Values estimated by a neural network for possibly hypothetical materials (not first-principles results):

InSnBi2 intermetallic (Fm-3m), neutral Bi monovacancy, Bi-rich growth conditions by ML-r²SCAN+rVV10 => formation energy E_f 0.4 eV
Ni2NbPt3 intermetallic (Pmma), neutral Nb monovacancy, Nb-rich growth conditions by ML-r2SCAN => formation energy E_f 3.3 eV
CuAl3O5 (P-3m1), neutral O vacancy, O-rich by ML-r2SCAN => formation energy E_f 5.9 eV
La5AgAl4 (P4/mmm), neutral Al vacancy, Al-rich by ML-r2SCAN => formation energy E_f 1.1 eV
titanium neptunium oxide (TiNp7O12) (Pm), neutral O monovacancy, O-rich growth conditions by ML-r2SCAN => formation energy E_f 6.4 eV
Ba3Sc3Ag5Te2Se9 (P-1), neutral Sc vacancy, Sc-rich by ML-r²SCAN+rVV10 => formation energy E_f 6.4 eV
G-phase Sc6Co16Si7, neutral Co monovacancy, Co-rich growth conditions by ML-r2SCAN => formation energy E_f 0.9 eV
barium titanium oxide (BaTiO3) (Imma), neutral Ti monovacancy, Ti-rich growth conditions by ML-r2SCAN => formation energy E_f 13.8 eV
Ca3Ga4SbAsP4 (P21/c), neutral Ga vacancy, Ga-rich by ML-r²SCAN+rVV10 => formation energy E_f 2.3 eV
Ag7Zn(P2O7)4 (C2), neutral O vacancy, O-rich by ML-r2SCAN => formation energy E_f 1.1 eV
sodium strontium technetium oxide (NaSr2TcO6) (P2_1/c), neutral O monovacancy, O-rich growth conditions by ML-r2SCAN => formation energy E_f 2.5 eV
Pb5ZrIr4O15 (Cmm2), neutral O vacancy, O-rich by ML-r2SCAN => formation energy E_f 2.5 eV
tungsten aluminum nitride (W3Al2N) (P4_132), neutral N monovacancy, N-rich growth conditions by ML-r2SCAN => formation energy E_f 0.9 eV
Gd4Ge3O12 (Pc), neutral O monovacancy, O-rich growth conditions by ML-r2SCAN => formation energy E_f 3.4 eV
radium cadmium osmium oxide (Ra2CdOsO6) (Fm-3m), neutral O monovacancy, O-rich growth conditions by ML-PBEsol => formation energy E_f 3.1 eV
hafnium niobium oxide (Hf2Nb3O10) (P4_2/mnm), neutral O monovacancy, O-rich growth conditions by ML-r2SCAN => formation energy E_f 6.1 eV
Ga3Pd4In4 (Immm), neutral Ga vacancy, Ga-rich by ML-r2SCAN => formation energy E_f 0.8 eV
ZrTe2 (P-3m1), neutral Te vacancy, Te-rich by ML-r²SCAN+rVV10 => formation energy E_f 2.9 eV
Cu4AgGaAs2Se (Cccm), neutral Se vacancy, Se-rich by ML-HSE06 => formation energy E_f 2.3 eV
Li2MgHfO4 (I4/mcm), neutral Li vacancy, Li-rich by ML-r2SCAN => formation energy E_f 4.5 eV
Ag2Al2Se3S (C2), neutral S monovacancy, S-rich growth conditions by ML-r2SCAN => formation energy E_f 3.0 eV
ScIn7Bi8Mo8O48 (Cmce), neutral Bi vacancy, Bi-rich by ML-r2SCAN => formation energy E_f 6.4 eV
BaAgSn intermetallic (C2/m), neutral Ba monovacancy, Ba-rich growth conditions by ML-r2SCAN => formation energy E_f 2.8 eV
MgFe2Co intermetallic (F-43m), neutral Mg monovacancy, Mg-rich growth conditions by ML-r2SCAN => formation energy E_f 0.9 eV